Formula; Method; Result
R3m KBrO3(11-20) on C2/c BiVO4(010); ML-r2SCAN+rVV10 with HSE06 band edges; valence band discontinuity ΔEv (positive if higher in KBrO3) -0.6 eV
cubic SrZrO3(110)/cubic CdTe(111)A heterojunction, fit 2; ML-r2SCAN+rVV10 with HSE06 band edges; valence band discontinuity ΔEv (positive if higher in SrZrO3) -2.4 eV
rhombohedral GeSb2Te4(0001)/cubic BaSnO3(100) heterojunction; ML-r2SCAN+rVV10 with HSE06 band edges; valence band discontinuity ΔEv (positive if higher in GeSb2Te4) 1.7 eV
rhombohedral AgScO2(0001)/cubic Si(110) heterojunction, fit 3; ML-r2SCAN+rVV10 with HSE06 band edges; valence band discontinuity ΔEv (positive if higher in AgScO2) -1.0 eV
zinc-blende AlSb(110)/cubic BaSnO3(100) heterojunction; ML-r2SCAN+rVV10 with HSE06 band edges; valence band discontinuity ΔEv (positive if higher in AlSb) 2.9 eV
Pbam Bi2Al4O9(100) on Pmc21 AlInN2(100) [wurtzite (11-20)]; ML-r2SCAN+rVV10 with HSE06 band edges; valence band discontinuity ΔEv (positive if higher in Bi2Al4O9) -1.2 eV
trigonal SrZn2P2(0001)/palmierite-type Ba3V2O8(01-12) heterojunction; ML-r2SCAN+rVV10 with HSE06 band edges; valence band discontinuity ΔEv (positive if higher in SrZn2P2) 3.8 eV
R-3m Ge4As2Te7(0001) on Cmc21 Al4CO4(110); ML-r2SCAN+rVV10 with HSE06 band edges; valence band discontinuity ΔEv (positive if higher in Ge4As2Te7) 2.2 eV
cubic GaSb(100)/tetragonal NiSi3P4(102) heterojunction; ML-r2SCAN+rVV10 with HSE06 band edges; valence band discontinuity ΔEv (positive if higher in GaSb) 0.3 eV
cubic RuS2(100)/orthorhombic CaZrO3(010) heterojunction; ML-r2SCAN+rVV10 with HSE06 band edges; valence band discontinuity ΔEv (positive if higher in RuS2) 1.2 eV
cubic Na2S(111)/4H-CdBr2(0001) [4H polytype] heterojunction; ML-r2SCAN+rVV10 with HSE06 band edges; valence band discontinuity ΔEv (positive if higher in Na2S) 3.0 eV
P2/c ScNbO4(010) on P63/mmc WSe2(0001); ML-r2SCAN+rVV10 with HSE06 band edges; valence band discontinuity ΔEv (positive if higher in ScNbO4) -2.8 eV
P63mc GaN(10-10) on Pm-3m SrTiO3(110); ML-r2SCAN+rVV10 with HSE06 band edges; valence band discontinuity ΔEv (positive if higher in GaN) 1.5 eV
zinc-blende ZnTe(110)/monoclinic LaTaO4(100) heterojunction; ML-r2SCAN+rVV10 with HSE06 band edges; valence band discontinuity ΔEv (positive if higher in ZnTe) 3.0 eV
tetragonal BaWO4(001)/cubic SnF3(100) heterojunction; ML-r2SCAN+rVV10 with HSE06 band edges; valence band discontinuity ΔEv (positive if higher in BaWO4) -0.7 eV
F-43m AlAs(100) on P-4m2 InGaAs2(100) [zincblende (110)]; ML-r2SCAN+rVV10 with HSE06 band edges; valence band discontinuity ΔEv (positive if higher in AlAs) -0.7 eV
rock-salt NaI(100)/rhombohedral UO2F2(0001) heterojunction; ML-r2SCAN+rVV10 with HSE06 band edges; valence band discontinuity ΔEv (positive if higher in NaI) 3.2 eV
orthorhombic BaAu2P4(001)/tetragonal MgF2(101) heterojunction; ML-r2SCAN+rVV10 with HSE06 band edges; valence band discontinuity ΔEv (positive if higher in BaAu2P4) 5.8 eV
cubic CeO2(111)/orthorhombic Si2N2O(110) heterojunction; ML-r2SCAN+rVV10 with HSE06 band edges; valence band discontinuity ΔEv (positive if higher in CeO2) -1.2 eV
cation-ordered rock-salt Li3NbO4(100)/orthorhombic CaTiO3(010) heterojunction; ML-r2SCAN+rVV10 with HSE06 band edges; valence band discontinuity ΔEv (positive if higher in Li3NbO4) -0.4 eV
hexagonal MoTe2(0001)/cubic La2Hf2O7(110) heterojunction; ML-r2SCAN+rVV10 with HSE06 band edges; valence band discontinuity ΔEv (positive if higher in MoTe2) 1.6 eV
R-3c LaAlO3(11-20) on P42/mnm MgF2(100); ML-r2SCAN+rVV10 with HSE06 band edges; valence band discontinuity ΔEv (positive if higher in LaAlO3) 3.2 eV
tetragonal MgF2(100)/trigonal SiO2(10-10) heterojunction, fit 2; ML-r2SCAN+rVV10 with HSE06 band edges; valence band discontinuity ΔEv (positive if higher in MgF2) -1.5 eV
trigonal SrMg2As2(0001)/tetragonal CuAlS2(110) heterojunction, fit 3; ML-r2SCAN+rVV10 with HSE06 band edges; valence band discontinuity ΔEv (positive if higher in SrMg2As2) 0.6 eV